ML-r²SCAN+D3 predicts that amorphous Ge–As–Te–Se (33 at.% Ge, 15 at.% As, 32 at.% Te and 20 at.% Se) (remark: a learned potential made the glass) has an estimated E$_{g}$ excluding tail states of 1.11 eV.
ML-hybrid DFT (HSE06) predicts that amorphous Mg58Si42 oxynitride with 11% N (remark: a learned potential made the glass) has an estimated band gap (tail states included) of 4.46 eV.
ML-r²SCAN+D3 gives amorphous Ge10S90 (remark: a learned potential made the glass) an estimated E$_{g}$ excluding tail states of 2.49 eV.
ML-DFT (r2SCAN) predicts that amorphous ZnGeO$_{x}$ (Zn:Ge = 59:41) (remark: a learned potential made the glass) has an estimated band gap (tail states included) of 2.93 eV.
ML-hybrid DFT (HSE06) gives amorphous Ge35Ga12S36Te17 (remark: a learned potential made the glass) an estimated E$_{g}$ excluding tail states of 1.86 eV.
ML-DFT (r2SCAN) predicts that amorphous Si-Al-O-N (cation ratio Si:Al = 83:17, N/(N+O) = 0.22) (remark: a learned potential made the glass) has an estimated band gap (tail states included) of 4.04 eV.
ML-DFT (r2SCAN) predicts that amorphous Al54Se46 oxide (remark: a learned potential made the glass) has an estimated band gap (tail states included) of 3.43 eV.
ML-hybrid DFT (HSE06) gives amorphous Si-Sc-O-N (cation ratio Si:Sc = 89:11, N/(N+O) = 0.38) (remark: a learned potential made the glass) an estimated band gap (tail states included) of 4.24 eV.
ML-r²SCAN+D3 gives amorphous Ge36S46Te18 (remark: a learned potential made the glass) an estimated E$_{g}$ excluding tail states of 1.53 eV.
ML-hybrid DFT (HSE06) predicts that amorphous Sb61Y33Sc6 oxynitride with 32% N (remark: a learned potential made the glass) has an estimated band gap (tail states included) of 2.95 eV.
ML-hybrid DFT (HSE06) gives amorphous Ge–As–Te (27 at.% Ge, 11 at.% As and 62 at.% Te) (remark: a learned potential made the glass) an estimated E$_{g}$ excluding tail states of 1.27 eV.
ML-DFT (r2SCAN) predicts that amorphous AlSiYO$_{x}$ (Al:Si:Y = 69:21:10) (remark: a learned potential made the glass) has an estimated band gap (tail states included) of 4.37 eV.
ML-DFT (r2SCAN) predicts that amorphous Si38La34Sc28 oxynitride with 20% N (remark: a learned potential made the glass) has an estimated band gap (tail states included) of 3.30 eV.
ML-DFT (r2SCAN) gives amorphous SiAlTiO$_{x}$ (Si:Al:Ti = 69:26:5) (remark: a learned potential made the glass) an estimated band gap (tail states included) of 3.45 eV.
ML-hybrid DFT (HSE06) predicts that amorphous SiMgTaSrO$_{x}$ (Si:Mg:Ta:Sr = 68:23:5:4) (remark: a learned potential made the glass) has an estimated band gap (tail states included) of 5.42 eV.
ML-r²SCAN+D3 predicts that amorphous As–Te–Se (4 at.% As, 15 at.% Te and 81 at.% Se) (remark: a learned potential made the glass) has an estimated E$_{g}$ excluding tail states of 1.34 eV.
ML-hybrid DFT (HSE06) predicts that amorphous Ge–As–Te (18 at.% Ge, 33 at.% As and 49 at.% Te) (remark: a learned potential made the glass) has an estimated E$_{g}$ excluding tail states of 1.38 eV.
ML-hybrid DFT (HSE06) predicts that amorphous Y41As38Al14La7 oxynitride with 16% N (remark: a learned potential made the glass) has an estimated band gap (tail states included) of 4.16 eV.
ML-hybrid DFT (HSE06) predicts that amorphous Ge–Si–Sb–Se (10 at.% Ge, 12 at.% Si, 24 at.% Sb and 54 at.% Se) (remark: a learned potential made the glass) has an estimated E$_{g}$ excluding tail states of 1.97 eV.
ML-DFT (r2SCAN) gives amorphous AlSiSrScO$_{x}$ (Al:Si:Sr:Sc = 55:34:7:4) (remark: a learned potential made the glass) an estimated band gap (tail states included) of 4.38 eV.
ML-DFT (r2SCAN) predicts that amorphous SiAlScO$_{x}$ (Si:Al:Sc = 48:44:8) (remark: a learned potential made the glass) has an estimated band gap (tail states included) of 4.36 eV.
ML-hybrid DFT (HSE06) predicts that amorphous TaGaYTiO$_{x}$ (Ta:Ga:Y:Ti = 39:37:14:10) (remark: a learned potential made the glass) has an estimated band gap (tail states included) of 4.61 eV.
ML-hybrid DFT (HSE06) gives amorphous Ge–Se–S (66 at.% Ge, 5 at.% Se and 29 at.% S) (remark: a learned potential made the glass) an estimated E$_{g}$ excluding tail states of 1.63 eV.
ML-r²SCAN+D3 gives amorphous As–Te (13 at.% As and 87 at.% Te) (remark: a learned potential made the glass) an estimated E$_{g}$ excluding tail states of 0.85 eV.